ML-r²SCAN+rVV10 gives F-43m ZnTe(111)B on Fm-3m CaO(100) (remark: this method failed a lab check) a work of separation of 0.79 J/m².